{"compound": "a-Ge0.9P0.1S2.05/4H-SiC gate stack", "method": "ML-r²SCAN with hybrid band edges", "remark": "a learned potential made the glass; this method failed a lab check", "electron barrier [eV]": 1.0}
{"compound": "amorphous As20Si72Te8", "method": "ML-r²SCAN+D3", "remark": "a learned potential made the glass", "predicted gap without tail states [eV]": 1.6}
{"compound": "Ca6MgSiO9", "space_group": "Pna21", "method": "ML-r2SCAN", "hole mass [m_e]": 6}
{"compound": "cadmium (0001) on Mo-terminated trimolybdenum silicide (001)", "method": "ML-r²SCAN+rVV10", "remark": "this method failed a lab check", "work of separation [J/m²]": 2.2}
{"compound": "fcc gold", "system": "single calcium impurity atom", "method": "ML-r2SCAN", "heat of solution from its element [eV]": -2.1}
{"compound": "Sn0.0625Si0.9375/germanium heterojunction, strained to Si0.125Ge0.875 (110)", "method": "ML-HSE06 + spin-orbit coupling", "remark": "this method failed a lab check", "electron barrier from the first layer into the second [eV]": 0.4}
{"compound": "Ba4Si2O7F2", "space_group": "No. 14", "method": "ML-r2SCAN", "shear modulus [GPa]": 30}
{"compound": "BeSiO3", "space_group": "No. 194", "system": "Be_Si defect", "method": "ML-HSE06", "remark": "further charges may be stable", "transition level above valence band (0/-1) [eV]": 1.1}
{"compound": "β-AlGa0.75In0.25O3/β-Al1.25In0.25Ga0.5O3 heterojunction, strained to β-In0.25Ga1.75O3 (001)", "method": "an ML model of a dielectric-dependent hybrid + spin-orbit coupling", "remark": "this method failed a lab check", "electron barrier from the first layer into the second [eV]": 0.1}
{"compound": "ZrGe2N4", "space_group": "R-3m", "method": "ML-r2SCAN", "energy of formation [eV per atom]": -0.6}
{"compound": "ReSb5O28S4", "space_group": "No. 146", "system": "(10-17)-oriented surface, from the bulk band edges", "method": "ML-r2SCAN", "ionization potential [eV]": 9.4}
{"compound": "Ga3AsS3", "space_group": "No. 17", "system": "(100)-oriented surface", "method": "ML-RPBE", "adsorption energy of N by RPBE [eV]": 1.5}
{"compound": "rhombohedral TlErS2 (0001)/trigonal calcium metaantimonate (10-11)", "method": "ML-r²SCAN+rVV10 with HSE06 band edges", "remark": "4f levels left out", "valence offset (film less substrate) [eV]": 3.9}
{"compound": "amorphous Se0.46Ge0.22Ga0.19Te0.13", "method": "ML-r2SCAN", "remark": "a learned potential made the glass", "static dielectric constant": 15}
{"compound": "Cu3VZr4HO14", "space_group": "No. 4", "method": "ML-HSE06", "electronic permittivity": 4.7}
{"compound": "FrLi5B2O6", "space_group": "No. 21", "method": "ML-r²SCAN, over all directions", "mean electron mass [electron masses]": 0.6}